Estimated by a model fitted to DFT

1. rutile TiO2, Mn on Ti's site next to Sb on Ti's site: estimated HSE06 complex binding energy, Mn_Ti(-1) + Sb_Ti(0) → Mn_Ti–Sb_Ti(-1) 0.03 eV
2. β-Ga2O3, Si(O) diffusing via V(O) [0]: ML-estimated HSE06 migration barrier 2.97 eV